Machine-learning estimates, not calculations

Si on N's site next to Y on Ga's site in wurtzite GaN was studied in estimated HSE06 (remark: shallow levels aren't counted), where its transition level for 0/-1 relative to the VBM equals 1.75 eV. Within surrogate HSE06, a complex of Ca at a site normally held by Al and La at a site normally held by Al at nearest-neighbour separation in 2H-AlN is found to have a neutral binding energy of 0.2 eV. An interstitial Cu atom immediately neighbouring La substituting for Hf in polar orthorhombic HfO2 was studied in ML-predicted HSE06, where its energy released by the reaction La_Hf(-1) + Cu_i(+2) → La_Hf–Cu_i(+1) equals 0.52 eV. Within estimated HSE06, the nearest-neighbour configuration of one P atom in place of a host Sn atom and Cl occupying one O site in litharge-type SnO is found to have a binding energy (positive if they attract) (between neutral defects) of 0.91 eV. Within surrogate HSE06, Si at a site normally held by In and a single Sc atom replacing In on neighbouring sites in bixbyite In2O3 (remark: shallow levels aren't counted) is found to have a +2/+1 level relative to the VBM of 0.52 eV. Substitutional Ti on the Si site and substitutional Na on the Si site side by side in hafnon, HfSiO4 was studied in estimated HSE06 (remark: shallow levels aren't counted), where its E(+2/+1) − E_VBM equals 0.26 eV. Within ML-estimated HSE06, a complex of one Fe atom in place of a host Ti atom and P on the O sublattice at nearest-neighbour separation in rutile TiO2 (remark: shallow levels aren't counted) is found to have a thermodynamic +8/+7 level above the valence band of 0.05 eV. P on C's site next to interstitial Cu in diamond was studied in ML-HSE06, where its binding energy (positive if they attract) (Fermi level at the conduction band's bottom) equals 1.67 eV. The Ca_Zr-Mg_Zr pair in monoclinic ZrO2 was studied in ML-HSE06, where its binding energy (positive if they attract) (Ca_Zr(0) + Mg_Zr(0) → Ca_Zr–Mg_Zr(0)) equals 0.97 eV. The +3 state of Lu(i) in GeO2 (α-quartz) was studied in ML-predicted r2SCAN, where its migration barrier equals 0.66 eV. Ti substituting for Ce next to a V_Ce vacancy in ceria (CeO2) (space group Fm-3m) was studied in ML-estimated HSE06, where its binding energy for Ti_Ce(0) + v_Ce(-2) → Ti_Ce–v_Ce(-2) equals 0.8 eV. The first-neighbour pair formed by substitutional Ti on the In site and the H interstitial in InGaZnO4 (space group P2/m) (an ordered alloy) was studied in ML-HSE06, where its binding energy of the +2 complex equals -0.19 eV. A nearest-neighbor pair of interstitial H and Ta substituting for B in bulk hexagonal BN was studied in ML-predicted HSE06 (remark: shallow levels aren't counted), where its distance of the +1/0 level below the conduction band equals 2.01 eV. A complex of an interstitial Be atom and N occupying one O site at nearest-neighbour separation in rhombohedral LaAlO3 was studied in estimated HSE06, where its pair binding energy at total charge -1 equals 0.38 eV. Within ML-predicted HSE06, the Be_Ga-Ta_Ga pair in β-Ga2O3 (remark: shallow levels aren't counted) is found to have a +2/+1 transition level relative to the CBM (downward) of 3.83 eV. Within surrogate HSE06, a Zr_Al substitution paired with a Mn atom at an interstitial site in θ-Al2O3 is found to have a complex binding energy, Zr_Al(+1) + Mn_i(+1) → Zr_Al–Mn_i(+2) of -0.32 eV.